# Approximate values from a learned model for materials that may not exist (not calculations)

At the ML-r2SCAN level, Ti with H in solid solution (650 K) shows an intergranular segregation free energy of 0.01 eV.
At the ML-r2SCAN with hybrid band edges level, an amorphous Ba0.6Si0.4O1.2N0.13/monolayer MoS2 gate stack (remark: a learned potential made the glass; this method failed a lab check) shows a conduction band offset (CBO, Ba0.6Si0.4O1.2N0.13 relative to MoS2) of 3.27 eV.
According to ML-r2SCAN+U, Rh2WO6 (Pbcn) has a bulk modulus K of 239 GPa.
At the ML-r2SCAN+U and HSE06 level, Tl2CoMnO6 (P-1) shows an electronic part of the relative permittivity (εel) of 7.57.
According to ML-r2SCAN+rVV10, Tl6Ti2O7 (R-3) has an effective hole mass of 1.26 m_0.
At the ML-r2SCAN level, MgPr2Se4 (P21/c) shows a formation energy per atom of -1.96 eV atom⁻¹.
According to ML-r2SCAN, LaCuF5 (C2/c) has an electron effective mass m* of 21.7 m_0.
At the ML-r2SCAN level, Zr5AuAl4 (P4/mmm) shows a plasma frequency ωp of 4.04 eV.
According to ML-r2SCAN+rVV10 with HSE06 band edges, Er on Ag's site in Ag2CdSnS4 (Pc) (remark: further charges may be stable; 4f levels left out) has a trap level Et − Ev (+1/0) of 1.43 eV.
According to ML-r2SCAN+D3, amorphous Si7Sb7Te67Se19 (remark: a learned potential made the glass) has an estimated electronic gap not counting tail states of 1.01 eV.
According to ML-r2SCAN, ordered Mg0.25Zn0.5Cd0.25S (C2/m) has an electronic part of the relative permittivity (εel) of 5.07.
According to ML-r2SCAN with HSE06 band edges, Ta2Si/GaSb(110) (remark: this method failed a lab check) has a Schottky barrier height for electrons of 0.29 eV.
According to ML-r2SCAN+rVV10, the (1 0 4) Ra5Bi2O2 surface (P4/mmm) has an ionization potential (IP) of 2.32 eV.
According to ML-r2SCAN+rVV10, the (111) surface of CaHgGeTe4 (Ama2) has a surface energy per unit area of 0.38 J m⁻².
At the ML-r2SCAN level, Ce3Au6Sn5 (Pmmn) shows an estimated Eg of 0.00 eV.
At the ML-HSE06 level, Na2CaCrRe2B6As12 (Cm) shows a formation energy per atom of -0.27 eV atom⁻¹.